crystalline CdW/a-HfO2 stack / ML-DFT-r2SCAN (remark: a learned potential made the glass) / unrelaxed work of separation: 1.82 J/m²